| Formula | Functional | Remark | Electron barrier [eV] |
|---|---|---|---|
| MoAl<sub>5</sub>/4H-SiC(0001) Schottky junction | ML-r2SCAN with HSE06 band edges | this method failed a lab check | 1.43 |
| Mo<sub>2</sub>N/GaAs(001) Schottky junction | ML-r2SCAN with HSE06 band edges | this method failed a lab check | 0.66 |
| LaPd<sub>5</sub>/BeTe(001) Schottky junction | ML-r2SCAN with HSE06 band edges | this method failed a lab check | 1.86 |
| Pt<sub>3</sub>Si/Ge(111) Schottky junction | ML-r2SCAN with HSE06 band edges | this method failed a lab check | 0.73 |
| MgGa<sub>2</sub>/BAs(001) Schottky junction | ML-r2SCAN with HSE06 band edges | this method failed a lab check | 1.21 |
| ScCo/Si(110) Schottky junction | ML-r2SCAN with HSE06 band edges | this method failed a lab check | 0.28 |
| Ni<sub>2</sub>Ga<sub>3</sub>/N-terminated diamond(001) Schottky junction | ML-r2SCAN with HSE06 band edges | this method failed a lab check | 3.28 |
| LaB<sub>6</sub>/Si(110) Schottky junction, with Au segregation | ML-r2SCAN with HSE06 band edges | this method failed a lab check | 0.49 |
| LaSi/GaN(10-10) Schottky junction | ML-r2SCAN with HSE06 band edges | this method failed a lab check | 0.92 |
| PtZn/ZnS(001) Schottky junction | ML-r2SCAN with HSE06 band edges | this method failed a lab check | 1.50 |
| PtBi/H-terminated diamond(001) Schottky junction | ML-r2SCAN with HSE06 band edges | this method failed a lab check | 4.88 |
| ScIr<sub>2</sub>/AlSb(110) Schottky junction | ML-r2SCAN with HSE06 band edges | this method failed a lab check | 0.83 |
| YTe/BeTe(110) Schottky junction | ML-r2SCAN with HSE06 band edges | this method failed a lab check | 1.57 |
| HfMo<sub>2</sub>/Si(001) Schottky junction, with Zn segregation | ML-r2SCAN with HSE06 band edges | this method failed a lab check | 0.37 |
| CuSe2 on c-BN(001) | ML-r2SCAN with HSE06 band edges | this method failed a lab check | 3.57 |
| V3Pt on AlGaN2(000-1) | ML-r2SCAN with HSE06 band edges | this method failed a lab check | 1.97 |